These calculated values have been blurred a little, so none is exact.

For scandium-site zirconium complexed with scandium-site silicon in cubic Sc₂O₃ (Ia-3), the binding energy Eb (positive = bound) for Si_Sc⁺ + Zr_Sc⁰ -> (Si_Sc-Zr_Sc)⁺ at the approximate r2SCAN level of theory is about 0.46 eV.
This section concerns oxygen-site nitrogen complexed with gallium-site aluminum in beta-Ga₂O₃ (C2/m) (remark: Al_Ga–N_O(+5) may not be converged; the host may rearrange around Al_Ga–N_O(+5)), whose binding energy Eb (positive = bound) for Fermi level at the host's own trapped hole's level in approximate HSE06 is -0.30 eV.
In approximate PBE0, the binding energy Eb (positive = bound) for Ti_Hf⁰ + v_Hf²⁺ -> (Ti_Hf-v_Hf)²⁺ associated with Ti on Hf's site next to a vacancy of Hf in HfSiO4 (I41/amd) (remark: the host may rearrange around Ti_Hf–v_Hf(+2); the host may rearrange around v_Hf(+2)) is about 0.8 eV.
With approximate HSE06, the binding energy Eb (positive = bound) for Ca_Al⁰ + Zr_Al⁺ -> (Ca_Al-Zr_Al)⁺ for aluminum-site zirconium complexed with aluminum-site calcium in sapphire (Al₂O₃) is about 0.37 eV.
The approximate HSE06 functional places the binding energy Eb (positive = bound) for Fermi level at the host's own trapped hole's level for the oxygen self-interstitial complexed with hafnium-site silicon in orthorhombic Hf1 O2 (Pca2₁) (remark: the host may rearrange around O_i(+2)) at about 0.94 eV.
The approximate HSE06 functional places the binding energy Eb (positive = bound) for N_O⁺ + N_O²⁺ -> (N_O-N_O)³⁺ for oxygen-site nitrogen complexed with oxygen-site nitrogen in monoclinic ordered Hf₀.₅Zr₀.₅O₂ (Pc, ordered alloy phase) at 3.17 eV.
Result for hafnium-site titanium complexed with silicon-site phosphorus in zircon-type HfSiO₄, approximate HSE06 level, binding energy Eb (positive = bound) for EF = Ev + Eg/2: about 0.24 eV.
Approximate PBE0 puts the binding energy Eb (positive = bound) for As_Ge⁺ + Sb_Ge⁺ -> (As_Ge-Sb_Ge)²⁺ for germanium-site antimony complexed with germanium-site arsenic in rutile GeO₂ (P4₂/mnm) at -0.2 eV.
For the binding energy Eb (positive = bound) for S_P⁺ + v_P⁻ -> (S_P-v_P)⁰ for S on P's site next to a vacancy of P in zinc-blende InP (F-43m) (remark: the host may rearrange around S_P–v_P(0)), the approximate HSE06 value is about 0.3 eV.
Estimated binding energy Eb (positive = bound) for Ti_Al⁺ + Hᵢ⁻ -> (Ti_Al-Hᵢ)⁰ for a hydrogen interstitial complexed with aluminum-site titanium in wurtzite AlN (P6₃mc) (approximate PBE0): about 1.23 eV.
The binding energy Eb (positive = bound) for p-type limit, EF = Ev that approximate HSE06 assigns to a substitutional antimony impurity complexed with a substitutional boron impurity in diamond cubic Si is about 0.6 eV.
For Si on Ga's site next to a vacancy of Zn in InGaZnO4 (P2/m, an ordered alloy), we find the approximate HSE06 binding energy Eb (positive = bound) for Si_Ga⁺ + v_Zn²⁻ -> (Si_Ga-v_Zn)⁻ to be 1.1 eV.
Based on approximate r2SCAN, the binding energy Eb (positive = bound) for Sn_Si⁰ + Feᵢ⁺ -> (Sn_Si-Feᵢ)⁺ for an iron interstitial complexed with a substitutional tin impurity in diamond cubic Si (Fd-3m) is estimated at about 0.2 eV.
Approximate PBE0 predicts the binding energy Eb (positive = bound) for C_Al⁰ + C_Al⁰ -> (C_Al-C_Al)⁰ for C on Al's site next to C on Al's site in α-Al2O3 (R-3c) (remark: the host may rearrange around C_Al–C_Al(0); C_Al–C_Al(0) may not be converged) to be about 5.17 eV.
The binding energy Eb (positive = bound) for La_Zr⁻ + v_O⁻ -> (La_Zr-v_O)²⁻ that approximate PBE0 assigns to La on Zr's site next to a vacancy of O in ZrSiO4 (I41/amd) is about 0.25 eV.
For a missing selenium atom complexed with selenium-site nitrogen in 2H-WSe₂, we find the approximate HSE06 binding energy Eb (positive = bound) for EF = Ev + Eg/2 to be 0.12 eV.
The approximate HSE06 data give the binding energy Eb (positive = bound) for C_Si⁰ + Liᵢ⁺ -> (C_Si-Liᵢ)⁺ for a lithium interstitial complexed with a substitutional carbon impurity in diamond cubic Si as about 0.1 eV.
According to approximate r2SCAN, the binding energy Eb (positive = bound) for N_O⁻ + N_O⁻ -> (N_O-N_O)²⁻ for oxygen-site nitrogen complexed with oxygen-site nitrogen in monoclinic Ga1 In1 O4 Zn1 (P2/m, ordered alloy phase) equals about -0.31 eV.
